{"compound": "Sc₆FeAu₂", "space_group": "P-62m, no. 189", "method": "ML-r2SCAN", "interband contribution to ε2 at 0.75 eV": 43.7}
{"compound": "Pd₃YZr", "space_group": "P6₃mc, no. 186", "method": "ML-r2SCAN", "interband contribution to ε2 at 0.75 eV": 46.3}
{"compound": "Ag2Al7Ga2", "space_group": "P-4", "method": "ML-r2SCAN", "interband contribution to ε2 at 0.75 eV": 130}
{"compound": "TaTiIr₆", "space_group": "P4/mmm, no. 123", "method": "ML-r2SCAN", "interband contribution to ε2 at 0.75 eV": 26.9}